Surrogate-model predictions

Pnnm NiSb2(010) on Pm-3m MgAu(110)
functional: estimated r2SCAN+rVV10
interface separation energy: 1.3 J/m^2

cubic ScPt(110) on an orthorhombic InOF(011) substrate
functional: estimated r2SCAN+rVV10
remark: this method failed a lab check: work of separation
interface separation energy: 2.13 J/m^2

bcc Ta(100) on an enargite-type Cu$_3$PSe$_4$(110) substrate
functional: estimated r2SCAN+rVV10
remark: this method failed a lab check: work of separation
interface separation energy: 3.53 J/m^2

hexagonal ScB$_2$(0001) on a trigonal SrSb$_2$O$_6$(11-20) substrate
functional: estimated r2SCAN+rVV10
remark: this method failed a lab check: work of separation
interface separation energy: 4.98 J/m^2

hexagonal Mg(0001) on a trigonal GeO$_2$(10-10) substrate
functional: estimated r2SCAN+rVV10
remark: this method failed a lab check: work of separation
interface separation energy: 2.8 J/m^2

orthorhombic Ru$_2$Si(010) on a fcc Ag(110) substrate
functional: estimated r2SCAN+rVV10
interface separation energy: 2.49 J/m^2

Ir(001) on a TeO$_2$(101) substrate
functional: estimated r2SCAN+rVV10
remark: this method failed a lab check: a work of adhesion's change between two substrates
work of interfacial separation per unit area: 1.49 J/m^2

trigonal BaMg$_2$Bi$_2$(10-11) on a zircon-type TbVO$_4$(100) substrate
functional: estimated r2SCAN+rVV10
interface separation energy: 0.8 J/m^2

CsCl-type NdCd(110) on a β-Ag$_2$MoO$_4$(110) substrate
functional: estimated r2SCAN+rVV10
remark: this method failed a lab check: work of separation
interface separation energy: 2.81 J/m^2

Pbam Ru5Si3(010) on Cmcm YGe3(010)
functional: estimated r2SCAN+rVV10
interface separation energy: 3.75 J/m^2

Fm-3m GeTe(100) on Cmcm Sr2Ta2O7(010)
functional: estimated r2SCAN+rVV10
interface separation energy: 0.37 J/m^2

cubic TiIr$_3$(100) on a hexagonal Ti$_2$InN(0001) substrate
functional: estimated r2SCAN+rVV10
interface separation energy: 6.65 J/m^2